Estimates for ideal, clean interfaces

- ScRh₃(100)/calcium(111): ML-predicted r2SCAN+rVV10 work of separation 3.16 J/m²
- FeSi-type rhodium silicide (110) covered by nickel monoaluminide (110): ML-predicted r2SCAN+rVV10 (remark: this method has passed no lab check, and failed one on pairs that react) work of separation 2.82 J/m²
- V(110) on Sr-ended SrZrO3(010) (orthorhombic perovskite structure): ML-predicted r2SCAN+rVV10 (remark: this method failed a lab check: a work of adhesion's change between two substrates) work of separation 1.47 J/m²
- Co₂Al₉(001)/TaNi₂(001): ML-predicted r2SCAN+rVV10 work of separation 4.5 J/m²
- Pd₃B(001)/titanium hydride (101): ML-predicted r2SCAN+rVV10 work of separation 2.46 J/m²
- LaRh(001)/tetrairon nitride (100): ML-predicted r2SCAN+rVV10 work of separation 2.99 J/m²
- rhenium(0001)/LaPb₃(111): ML-predicted r2SCAN+rVV10 work of separation 2.5 J/m²
- P63/mmc NbSe2(0001) on Pm-3m LaSn3(111): ML-predicted r2SCAN+rVV10 work of separation 1.08 J/m²
- Imma BaAg2(011) on I41/amd WB(001): ML-predicted r2SCAN+rVV10 work of separation 1.84 J/m²
- SrPd₅(0001)/dimolybdenum boride (211): ML-predicted r2SCAN+rVV10 work of separation 4.34 J/m²
- tantalum disilicide (10-10)/silicon ditelluride (10-10): ML-predicted r2SCAN+rVV10 work of separation 2.1 J/m²
- P63/mmc AgCoO2(0001) on Fd-3m C(100): ML-predicted r2SCAN+rVV10 work of separation 2.33 J/m²
- zirconium nitride (100)/copper diselenide (001): ML-predicted r2SCAN+rVV10 work of separation 1.91 J/m²
- rhombohedral lanthanum aluminate (01-12)/magnesium silicide (111): ML-predicted r2SCAN+rVV10 work of separation 1.2 J/m²
- Pm-3m Sc3InN(100) on Fm-3m MnO(100): ML-predicted r2SCAN+rVV10 (remark: this method failed a lab check: work of separation) work of separation 2.81 J/m²
- Nb₃B₂(110)/lanthanum gallate (001): ML-predicted r2SCAN+rVV10 (remark: this method failed a lab check: work of separation) work of separation 2.84 J/m²
- manganese dioxide (100)/InPS₄(100): ML-predicted r2SCAN+rVV10 work of separation 0.53 J/m²
- dicobalt boride (101)/zinc metavanadate (001): ML-predicted r2SCAN+rVV10 (remark: this method failed a lab check: work of separation) work of separation 1.47 J/m²
- Cmcm NiB(010) on P4/nmm AcOBr(001): ML-predicted r2SCAN+rVV10 (remark: this method failed a lab check: work of separation) work of separation 0.38 J/m²
- Pm-3m ZrRh3(100) on Fm-3m CdF2(111): ML-predicted r2SCAN+rVV10 (remark: this method failed a lab check: work of separation) work of separation 1.61 J/m²
- P4/mmm K2PtCl4(111) on P-3m1 Mg3Sb2(0001): ML-predicted r2SCAN+rVV10 work of separation 0.44 J/m²
- Ir₃Ge₇(100)/scandium digermanide (010): ML-predicted r2SCAN+rVV10 work of separation 2.62 J/m²
- barium magnesium fluoride (010)/cubic zirconia(110): ML-predicted r2SCAN+rVV10 work of separation 0.93 J/m²
- Pm-3m TiTc(111) on Pmmn Cu3Al(100): ML-predicted r2SCAN+rVV10 work of separation 3.52 J/m²